Learned estimates of DFT results for materials that may not exist (not calculations):

* CuGa2AsS2 (I-4m2), Co on Cu's site, in the growth that favours it most: ML-r²SCAN with HSE06 band edges (remark: further charges may be stable) formation energy (EF = Eg/2) 0.23 eV
* InS2Te3 (P-3m1), N on Te's site: ML-HSE06 hybrid DFT (remark: further charges may be stable) (+/0) donor level above the valence band 0.18 eV
* a-ZrO2 with a crystalline TiVC2 metal gate, interfacial oxygen 4.5 nm⁻²: ML-r2SCAN meta-GGA (remark: a learned potential made the glass) unrelaxed work of separation 3.89 J/m2
* cubic Co2NiO4 (Fd-3m), cobalt–nickel anti-site defect pair, charge: 0: ML-r2SCAN meta-GGA swap energy ΔE_swap for two nearby atoms 0.58 eV
* tetragonal V6YGe6 (P4/mmm): ML-r2SCAN meta-GGA plasma energy ħω_p 2.07 eV
* Ni(111) on CdF2(110) (fluorite structure): ML-r²SCAN+rVV10 (remark: this method failed a lab check) separation work 1.24 J/m2
* Lu2Ge2O7 (P-1): ML-r2SCAN meta-GGA estimated band-gap energy 3.98 eV
* hexagonal In7Mn4Hf24Ge (P-62m): ML-r2SCAN meta-GGA plasma energy ħω_p 1.92 eV